# Approximate values from a learned model for known or invented materials (not first-principles results)

Ba$_3$SrGe$_{24}$Ir$_{16}$ [P4/mmm] by ML-DFT (r2SCAN) → unscreened free-electron (Drude) plasma energy 2.3 eV
Y$_3$MgRu$_2$ [P4/mmm] by ML-DFT (r2SCAN) → unscreened free-electron (Drude) plasma energy 4.5 eV
Sc$_{14}$WIr [Cmmm] by ML-DFT (r2SCAN) → unscreened free-electron (Drude) plasma energy 1.8 eV
ScMg [Pm$\bar{3}$m] by ML-DFT (r2SCAN) → unscreened free-electron (Drude) plasma energy 4.3 eV
MgPd$_5$V$_6$ [Cmmm] by ML-DFT (r2SCAN) → unscreened free-electron (Drude) plasma energy 3.0 eV
La10Te3 [P2/m] by ML-r2SCAN+rVV10 → unscreened free-electron (Drude) plasma energy 1.9 eV
Ba$_4$ZnGe [P4/mmm] by ML-r2SCAN+rVV10 → unscreened free-electron (Drude) plasma energy 2.4 eV
Sc3PdCu8 [R-3m] by ML-DFT (r2SCAN) → unscreened free-electron (Drude) plasma energy 4.1 eV
ZrCu$_3$Au [P2$_1$/m] by ML-DFT (r2SCAN) → unscreened free-electron (Drude) plasma energy 3.7 eV
ZrWCu$_2$ [P1] by ML-DFT (r2SCAN) → unscreened free-electron (Drude) plasma energy 3.1 eV
La$_6$As$_5$F [C2/m] by ML-r2SCAN+rVV10 → unscreened free-electron (Drude) plasma energy 3.1 eV
NdAgSn [P6$_3$mc] by ML-DFT (r2SCAN) → unscreened free-electron (Drude) plasma energy 1.7 eV
MgZn$_4$Ni$_3$Rh$_2$ [Amm2] by ML-DFT (r2SCAN) → unscreened free-electron (Drude) plasma energy 4.6 eV
SrCa$_2$Cu$_2$Ge$_4$ [Pm] by ML-DFT (r2SCAN) → unscreened free-electron (Drude) plasma energy 3.5 eV
Ba$_{18}$Sc$_6$Sb$_4$O$_9$F$_9$ [P1] by ML-r2SCAN+rVV10 → unscreened free-electron (Drude) plasma energy 1.1 eV
Sr13Ca11Au6 [R3] by ML-DFT (r2SCAN) → unscreened free-electron (Drude) plasma energy 1.8 eV
Ba$_3$Pd$_2$Bi$_4$ [C2/m] by ML-r2SCAN+rVV10 → unscreened free-electron (Drude) plasma energy 2.0 eV
MgAg$_9$Al$_2$ [P4/mmm] by ML-DFT (r2SCAN) → unscreened free-electron (Drude) plasma energy 7.7 eV
MgIrPd$_2$Pt [P4/mbm] by ML-DFT (r2SCAN) → unscreened free-electron (Drude) plasma energy 5.0 eV
NaCs$_6$Se$_4$ [R$\bar{3}$m] by ML-DFT (r2SCAN) → unscreened free-electron (Drude) plasma energy 0.9 eV
BaPd$_2$Zn$_9$ [I4$_1$/amd] by ML-DFT (r2SCAN) → unscreened free-electron (Drude) plasma energy 3.6 eV
Sc$_2$GaSn$_3$ [P4/mmm] by ML-DFT (r2SCAN) → unscreened free-electron (Drude) plasma energy 5.2 eV
Ca10Ga5FeCu2 [I4/mcm] by ML-DFT (r2SCAN) → unscreened free-electron (Drude) plasma energy 1.9 eV
La4MgIr [F-43m] by ML-DFT (r2SCAN) → unscreened free-electron (Drude) plasma energy 1.5 eV